# Machine-learning estimates for materials that may not exist (not first-principles results)

When Ba2Ni2Al (No. 71) is calculated with ML-r²SCAN, the formation enthalpy is -0.1 eV/atom.